Rough figures, taken from calculations and perturbed at random

- 4H-SiC (P6_3mc, hexagonal), Ga replacing Si paired with Be replacing Si: approximate HSE (-1/0) defect level above the top of the valence band 0.57 eV
- hexagonal La2O3, Al replacing La: approximate HSE (0/+1) defect level above the top of the valence band 0.83 eV